Rough figures, taken from calculations and perturbed at random

Crystal	Space group	Case	Theory	Remark	Result
4H-SiC	P63mc	B on C's site next to Be on Si's site	approximate hybrid DFT (HSE06)	B_C–Be_Si(+2) can rearrange into a lower defect; B_C–Be_Si(+2) has rearranged away from the named sites; B_C–Be_Si can rearrange into a lower defect	charge-state transition level (2+/-) under the CBM 2.55 eV
sapphire (aluminum(III) oxide)	-	substitutional C impurity at the O site complexed with a substitutional Ge impurity at the Al site	approximate hybrid DFT (HSE06)	C_O–Ge_Al(+5) may not be converged; C_O–Ge_Al(+4) may not be converged; the host may rearrange around C_O–Ge_Al(+4)	charge-state transition level (5+/4+) under the CBM 7.09 eV
HfZrO$_{4}$ (hafnium zirconate)	Pc, #7	substitutional La impurity at the Zr site, ordered alloy	approximate hybrid DFT (HSE06)	the host may rearrange around La_Zr(+1)	donor ionization energy (+/0) 4.99 eV
GaAs (gallium monoarsenide)	-	substitutional In impurity at the Ga site complexed with the Ga vacancy	approximate hybrid DFT (HSE06)	In_Ga–v_Ga can rearrange into a lower defect	charge-state transition level (0/-) under the CBM 1.31 eV
m-hafnium(IV) oxide	-	substitutional Lu impurity at the Hf site complexed with the Li interstitial	approximate hybrid DFT (HSE06)	some electrons of Lu_Hf–Li_i(-1) may be the host's own; some electrons of Lu_Hf–Li_i(-2) may be the host's own	charge-state transition level (-/2-) under the CBM 0.29 eV
2H-tungsten(IV) selenide	P6$_{3}$/mmc, #194	substitutional P impurity at the Se site complexed with a substitutional Re impurity at the W site	approximate hybrid DFT (HSE06)	at or just beyond a band edge in HSE06	charge-state transition level (0/-) under the CBM 0.48 eV
cubic Y2O3	Ia-3	Al on Y's site	approximate hybrid DFT (HSE06)	-	donor ionization energy (+/0) 4.44 eV